According to ML-r2SCAN meta-GGA, Fe3Lu on amorphous Al2O3 (remark: a learned potential made the glass; this method failed a lab check) has an effective workfunction Φ<sub>eff</sub> of 3.6 eV.

According to ML-r²SCAN+rVV10, the interface between sodium(110) and hafnium nitride (110) (remark: this method failed a lab check) has a work of separation of 1.6 J/m².

At the ML-r2SCAN meta-GGA level, hafnium oxide with a crystalline platinum carbide metal gate, with 4.5 O/nm² at the interface (remark: a learned potential made the glass) shows an unrelaxed work of separation of 3.0 J/m².

According to ML-r2SCAN meta-GGA, the magnesium cadmium selenide MgCdSe<sub>2</sub> (space group P-4m2, #115) (remark: without LO-TO splitting) has a top zone-centre optical mode of 287 cm-1.

According to ML-r2SCAN meta-GGA, the magnesium cobalt rhodium carbide Mg<sub>2</sub>Co<sub>5</sub>RhC<sub>2</sub> (space group Fmm2, #42) has a rigidity modulus of 83 GPa.

At the ML-r²SCAN+U+rVV10 and HSE06 level, the silver manganese chloride Ag<sub>2</sub>MnCl<sub>4</sub> (space group I-42m, #121) shows a static k value of 6.0.

According to ML-r²SCAN+U, the ytterbium zirconium palladium oxide Yb<sub>4</sub>ZrPd<sub>3</sub>O<sub>14</sub> (space group C2/m, #12) has an estimated band-gap energy of 0.7 eV.

According to ML-r²SCAN+rVV10, the interface between platinum(001) and Ti-terminated titanium diboride (0001) (remark: this method failed a lab check) has a work of separation of 6.4 J/m².

At the ML-r²SCAN+rVV10 level, C<sub>16</sub>H<sub>17</sub>N<sub>3</sub>O<sub>4</sub> (space group P-1, #2) shows an estimated band-gap energy of 2.4 eV.

According to ML-r²SCAN+rVV10, I4<sub>1</sub>/a calcium molybdate (001) with an I-42d zinc silicon arsenide (110) overlayer (remark: this method failed a lab check) has a work of separation of 0.6 J/m².

At the ML model of a learned potential level, glassy Si-Mg-Ti-O-N (cation ratio Si:Mg:Ti = 83:13:4, N/(N+O) = 0.2) shows a dens. of 2.5 g/cc.

According to ML-r2SCAN meta-GGA, Cd1 Ga4 Na4 S16 Zn7 (space group P2/c, #13) has a Tr(κ<sub>L</sub>)/3 of the isotopically pure material at 300 K (BTE, r2SCAN functional) of 1.3 W/m·K.

At the ML-r²SCAN+rVV10 level, F-43m ScNiSb(100) on Imm2 Cu2SnTe3(121) (remark: this method failed a lab check) shows a work of separation of 1.7 J/m².

According to ML-r2SCAN meta-GGA, O12 P5 Sc3 (space group Pmm2, #25) has an incompressibility of 73 GPa.

According to ML-r2SCAN meta-GGA, the (10-14) surface of Hf8Cu4Os3Pb (space group R3m) has a work function φ of 3.7 eV.

According to ML-HSE06 + SOC, the Ge<sub>0.34375</sub>Si<sub>0.65625</sub>/Al<sub>0.625</sub>In<sub>0.375</sub>P heterojunction on a (001) Si substrate (remark: this method failed a lab check) has a conduction-band edge of In<sub>0.375</sub>Al<sub>0.625</sub>P above that of Si<sub>0.65625</sub>Ge<sub>0.34375</sub> of 0.1 eV.